Learned estimates of DFT results for possibly hypothetical materials (not first-principles results):

We ran ML-r2SCAN+rVV10 on a-Co-H-N (15 at.% H and 8 at.% N, balance Co, density 2.318 g/cm³) (remark: a learned potential made the glass) and found that its formation energy is 0.26 eV/atom. When amorphous magnesium silicon lead titanium oxide (Mg0.4Si0.35Pb0.16Ti0.09O1.44) is calculated with ML-r2SCAN+rVV10 (remark: a learned potential made the glass), the formation energy is -2.84 eV/atom. When amorphous Si56Te25P19 oxynitride with 47% N is calculated with ML-r2SCAN+rVV10 (remark: a learned potential made the glass), the formation energy is -1.60 eV/atom. When amorphous Ni84B5P6Si5 is calculated with ML-DFT (r2SCAN) (remark: a learned potential made the glass), the formation energy is -0.10 eV/atom. When amorphous Ga39In31Sn20Zn10 oxide is calculated with ML-r2SCAN+rVV10 (remark: a learned potential made the glass), the formation energy is -1.84 eV/atom. When amorphous tantalum niobium bismuth oxide (Ta0.72Nb0.21Bi0.07O2.43) is calculated with ML-r2SCAN+rVV10 (remark: a learned potential made the glass), the formation energy is -2.91 eV/atom. When amorphous Ta37Zr35Ti28 oxide is calculated with ML-r2SCAN+rVV10 (remark: a learned potential made the glass), the formation energy is -3.32 eV/atom. When amorphous Co-Fe-B alloy (23 at.% Fe and 14 at.% B, balance Co) is calculated with ML-DFT (r2SCAN) (remark: a learned potential made the glass), the formation energy is 0.04 eV/atom. We ran ML-DFT (r2SCAN) on amorphous Zr-Ti-Co alloy (28 at.% Ti and 17 at.% Co, balance Zr) (remark: a learned potential made the glass) and found that its formation energy is 0.03 eV/atom. We ran ML-DFT (r2SCAN) on amorphous Cu47Mo53 (remark: a learned potential made the glass) and found that its formation energy is 0.32 eV/atom. When a-Al-Te-P (22 at.% Te and 11 at.% P, balance Al) is calculated with ML-r2SCAN+rVV10 (remark: a learned potential made the glass), the formation energy is -0.16 eV/atom. We ran ML-r2SCAN+rVV10 on a-TiMgON (28.1 at.% Ti, 15.1 at.% Mg, 27.8 at.% O and 29 at.% N) (remark: a learned potential made the glass) and found that its formation energy is -2.27 eV/atom. We ran ML-DFT (r2SCAN) on amorphous Cu-Na-P-Zr alloy (31 at.% Na, 16 at.% P and 12 at.% Zr, balance Cu) (remark: a learned potential made the glass) and found that its formation energy is -0.15 eV/atom. When amorphous yttrium hafnium zirconium oxide (Y0.58Hf0.32Zr0.1O1.71) is calculated with ML-r2SCAN+rVV10 (remark: a learned potential made the glass), the formation energy is -3.77 eV/atom. We ran ML-DFT (r2SCAN) on amorphous Co-Zr-B alloy (19 at.% Zr and 7 at.% B, balance Co) (remark: a learned potential made the glass) and found that its formation energy is -0.04 eV/atom. We ran ML-r2SCAN+rVV10 on a-Te-Se-Si (12 at.% Se and 10 at.% Si, balance Te) (remark: a learned potential made the glass) and found that its formation energy is 0.05 eV/atom. We ran ML-r2SCAN+rVV10 on amorphous Ca54Si46 oxide (remark: a learned potential made the glass) and found that its formation energy is -3.23 eV/atom. We ran ML-r2SCAN+rVV10 on amorphous hafnium strontium lanthanum oxide (Hf0.65Sr0.21La0.14O1.72) (remark: a learned potential made the glass) and found that its formation energy is -3.68 eV/atom. We ran ML-r2SCAN+rVV10 on amorphous Si55Co45 oxynitride with 48% N (remark: a learned potential made the glass) and found that its formation energy is -1.59 eV/atom. When amorphous tin germanium zinc oxide (Sn0.62Ge0.24Zn0.14O1.86) is calculated with ML-r2SCAN+rVV10 (remark: a learned potential made the glass), the formation energy is -1.70 eV/atom. When amorphous Fe-Cu-Zr alloy (25 at.% Cu and 13 at.% Zr, balance Fe) is calculated with ML-DFT (r2SCAN) (remark: a learned potential made the glass), the formation energy is 0.10 eV/atom. When a-B-Fe-P (41 at.% Fe and 15 at.% P, balance B) is calculated with ML-DFT (r2SCAN) (remark: a learned potential made the glass), the formation energy is 0.02 eV/atom. We ran ML-r2SCAN+rVV10 on amorphous zinc bismuth silicon indium oxide (Zn0.42Bi0.3Si0.25In0.03O1.415) (remark: a learned potential made the glass) and found that its formation energy is -1.95 eV/atom. We ran ML-r2SCAN+rVV10 on amorphous Zn9Te91 (remark: a learned potential made the glass) and found that its formation energy is 0.05 eV/atom. When amorphous Co-B-Ti alloy (22 at.% B and 5 at.% Ti, balance Co) is calculated with ML-DFT (r2SCAN) (remark: a learned potential made the glass), the formation energy is -0.03 eV/atom. When amorphous zinc tellurium oxide (Zn0.71Te0.29O1.29) is calculated with ML-r2SCAN+rVV10 (remark: a learned potential made the glass), the formation energy is -1.47 eV/atom. We ran ML-r2SCAN+rVV10 on amorphous tin indium tungsten zirconium oxide (Sn0.4In0.34W0.19Zr0.07O2.02) (remark: a learned potential made the glass) and found that its formation energy is -2.00 eV/atom. When a-Co-H (4 at.% H, balance Co, density 2.670 g/cm³) is calculated with ML-r2SCAN+rVV10 (remark: a learned potential made the glass), the formation energy is 0.29 eV/atom. We ran ML-r2SCAN+rVV10 on amorphous lanthanum lead oxide (La0.56Pb0.44O1.28) (remark: a learned potential made the glass) and found that its formation energy is -2.62 eV/atom. We ran ML-r2SCAN+rVV10 on amorphous Hf56Cr27Ba10Al7 oxide (remark: a learned potential made the glass) and found that its formation energy is -3.23 eV/atom. We ran ML-r2SCAN+rVV10 on amorphous Si51Na21Al16B12 oxide (remark: a learned potential made the glass) and found that its formation energy is -2.87 eV/atom. When a-Se-Sb-In (20 at.% Sb and 3 at.% In, balance Se) is calculated with ML-r2SCAN+rVV10 (remark: a learned potential made the glass), the formation energy is -0.07 eV/atom.